intermetallic La3Fe2Zn4 (#12)
functional: ML-r²SCAN
energy of the lowest plasmon mode: 12.2 eV

Ba2MgAl2 (C2/m)
functional: ML-r²SCAN
energy of the lowest plasmon mode: 9.5 eV

intermetallic Sr3MgAl8 (#160)
functional: ML-r²SCAN
energy of the lowest plasmon mode: 12.6 eV

intermetallic TaV5Bi2 (#115)
functional: ML-r²SCAN
energy of the lowest plasmon mode: 19.6 eV

ZrPtCd (I4mm)
functional: ML-r²SCAN
energy of the lowest plasmon mode: 12.4 eV

intermetallic Bi3MnPt2 (#26)
functional: ML-r²SCAN
energy of the lowest plasmon mode: 14.2 eV

As8NiAl2 (Imm2)
functional: ML-r²SCAN
energy of the lowest plasmon mode: 18.4 eV

MgZrNiFe (Cmc21)
functional: ML-r²SCAN
energy of the lowest plasmon mode: 14.7 eV

intermetallic V3IrMg2 (#164)
functional: ML-r²SCAN
energy of the lowest plasmon mode: 15.5 eV

intermetallic Mg2InGa7 (#115)
functional: ML-r²SCAN
energy of the lowest plasmon mode: 13.2 eV

zirconium cobalt germanide (ZrCo6Ge6) (#71)
functional: ML-r²SCAN
energy of the lowest plasmon mode: 20.0 eV

Hf2InC (R-3m)
functional: ML-r²SCAN
energy of the lowest plasmon mode: 15.9 eV